Rough figures, taken from calculations and perturbed at random

compound; space group; system; theory; remark; result
diamond (carbon); -; Ge on a lattice site neighboring P on a lattice site; approximate hybrid DFT (HSE06); -; binding energy (positive if they attract) (Fermi level at the conduction band's bottom) -1.97 eV
bixbyite indium oxide; #206; Al incorporated on the In sublattice neighboring Mg incorporated on the In sublattice; approximate hybrid DFT (HSE06); -; binding energy (positive if they attract) (Fermi level at the conduction band's bottom) -0.46 eV
4H-silicon carbide; #186; Sc incorporated on the Si sublattice neighboring a Si vacancy; approximate hybrid DFT (HSE06); "Sc_Si–v_Si(-2) can rearrange into a lower defect; Sc_Si–v_Si(-3) can rearrange into a lower defect; Sc_Si–v_Si can rearrange into a lower defect"; transition level below conduction band (-2/-3) -0.09 eV
alpha-quartz germanium dioxide; -; N incorporated on the O sublattice neighboring Y incorporated on the Ge sublattice; approximate hybrid DFT (HSE06); "N_O–Y_Ge can rearrange into a lower defect; the host may rearrange around N_O–Y_Ge(+1); Y_Ge can rearrange into a lower defect"; binding energy (positive if they attract) (N_O(+1) + Y_Ge(0) → N_O–Y_Ge(+1)) 2.95 eV
β-gallium oxide; #12; C incorporated on the O sublattice neighboring Zr incorporated on the Ga sublattice; approximate hybrid DFT (HSE06); "C_O–Zr_Ga(+5) has rearranged away from the named sites; C_O–Zr_Ga(+5) may not be converged; C_O–Zr_Ga(+4) has rearranged away from the named sites; C_O–Zr_Ga(+4) may not be converged"; transition level above valence band (+5/+4) 2.12 eV
HfO2; Pca21; Ta on Hf's site next to interstitial H; approximate hybrid DFT (HSE06); -; binding energy (positive if they attract) (Ta_Hf(-1) + H_i(-1) → Ta_Hf–H_i(-2)) 0.69 eV
wurtzite gallium nitride; -; Cd incorporated on the Ga sublattice neighboring interstitial Ga; approximate hybrid DFT (HSE06); -; binding energy (positive if they attract) (between neutral defects) 3.76 eV
fcc copper; -; vacancy-mediated Re diffusion on the Cu sublattice; approximate DFT (r2SCAN); The lowest form has the vacancy as far from the guest as the definition allows, so they may repel, and be kept together only by the definition; migration barrier (in all three dimensions) 1.51 eV
CuAu-I ordered InGaAs2; P-4m2; Te on As's site next to a vacancy of Ga, an ordered alloy; approximate hybrid DFT (HSE06); -; transition level above valence band (-1/-2) 0.43 eV
magnesium oxide; #225; Ga incorporated on the Mg sublattice neighboring Ti incorporated on the Mg sublattice; approximate hybrid DFT (HSE06); -; transition level above valence band (+2/+1) 4.68 eV
zinc-blende gallium arsenide; #216; Mg incorporated on the Ga sublattice neighboring a H interstitial; approximate hybrid DFT (HSE06); -; transition level above valence band (0/-2) 1.48 eV
B4 zinc oxide; -; Mg incorporated on the Zn sublattice neighboring S incorporated on the O sublattice; approximate hybrid DFT (HSE06); -; transition level above valence band (+2/0) 0.16 eV
ordered Hf0.5Zr0.5O2; #7; Si incorporated on the Hf sublattice, alloy with ordered site occupancy; approximate hybrid DFT (HSE06); some electrons of Si_Hf(-2) may be the host's own; transition level above valence band (-1/-2) 4.9 eV
monoclinic zirconia; -; C incorporated on the O sublattice neighboring an O vacancy; approximate hybrid DFT (HSE06); C_O–v_O(+6) may not be converged; transition level above valence band (+6/0) 2.61 eV
corundum alumina; -; migration of the Ge interstitial, q=0; approximate DFT (r2SCAN); -; migration barrier (within the (0 0 1) plane) 1.71 eV
zinc-blende indium phosphide; -; migration of the Be interstitial, q=+2; approximate DFT (r2SCAN); -; migration barrier (in all three dimensions) 1.27 eV
2H-molybdenum disulfide; -; W incorporated on the Mo sublattice neighboring a S vacancy; approximate hybrid DFT (HSE06); -; transition level above valence band (0/-1) 0.66 eV
zinc-blende Si0.5Ge0.5; #216; Ge vacancy neighboring a H interstitial, alloy with ordered site occupancy; approximate hybrid DFT (HSE06); "v_Ge–H_i(0) can rearrange into a lower defect; v_Ge–H_i(-1) can rearrange into a lower defect"; transition level above valence band (0/-1) 0.44 eV
diamond cubic Si; Fd-3m; C on Si's site next to Sb on Si's site; approximate hybrid DFT (HSE06); -; transition level above valence band (0/-1) 0.64 eV
hcp cobalt; -; vacancy-mediated In diffusion on the Co sublattice; approximate DFT (r2SCAN); -; migration barrier (in all three dimensions) 1.24 eV